Surrogate-model predictions

## Si2N2O (Cmc21), Al on Si's site next to W on Si's site
surrogate HSE06 hybrid DFT results
complex binding energy for neutral defects (positive if bound): 3.02 eV

## diamond-cubic Ge, diffusion of interstitial Hf, charge state 0
ML-predicted HSE06 hybrid DFT results
migration barrier: 1.8 eV

## θ-Al2O3 (C2/m), Nb on Al's site next to interstitial O
ML-HSE06 hybrid DFT results
remark: shallow levels aren't counted
ε(+2/0) − E_v: 1.9 eV

## beta-Ga2O3 (C2/m), Ga on O's site next to Zn on Ga's site
ML-predicted HSE06 hybrid DFT results
complex binding energy for E_F = E_v + E_g/2 (positive if bound): 2.04 eV

## polar orthorhombic HfO2, diffusion of interstitial Ag, charge state +2
ML-estimated r2SCAN meta-GGA results
migration barrier: 1.83 eV

## quartz (O2Si) (P3_221), complex formed by a substitutional Cd impurity at the Si site and a substitutional C impurity at the O site
surrogate HSE06 hybrid DFT results
complex binding energy for C_{O}^+2 + Cd_{Si}^0 -> (C_{O}–Cd_{Si})^+2 (positive if bound): 7.55 eV

## ordered Hf0.5Zr0.5O2 (Pc), complex formed by an O vacancy defect and a substitutional Mn impurity at the Hf site, ordered arrangement of the alloy atoms
surrogate HSE06 hybrid DFT results
complex binding energy for neutral defects (positive if bound): 4.3 eV

## AlAs (F-43m), Ta migration by the interstitial mechanism, zinc-blende, charge +4
ML-estimated HSE06 hybrid DFT results
migration barrier: 1.91 eV

## 2H-WSe2 (P63/mmc), Cd on W's site next to S on Se's site
ML-estimated HSE06 hybrid DFT results
complex binding energy for p-type limit, E_F = E_v (positive if bound): 0.37 eV

## anatase O2Ti, complex formed by interstitial Cu and an O vacancy defect
surrogate HSE06 hybrid DFT results
complex binding energy for neutral defects (positive if bound): 0.18 eV

## wurtzite BeO (P6_3mc), complex formed by interstitial Cl and a substitutional Li impurity at the Be site
ML-estimated HSE06 hybrid DFT results
remark: shallow levels aren't counted
ε(-2/-4) − E_v: 9.53 eV

## wurtzite AlN (P6_3mc), complex formed by a substitutional Cl impurity at the N site and a substitutional Ca impurity at the Al site
ML-predicted HSE06 hybrid DFT results
remark: shallow levels aren't counted
E_c − ε(+2/+1): 5.39 eV